Machine-learning estimates, not calculations

Calculations on Ni interstitial carrying total charge 0 in Ga2O3 (β-phase) with estimated r2SCAN yield an energy barrier for diffusion (excluding formation) of 0.39 eV.

With ML-estimated r2SCAN, we obtain for the Zn interstitial, q = 0 in diamond a diffusion barrier of 1.71 eV.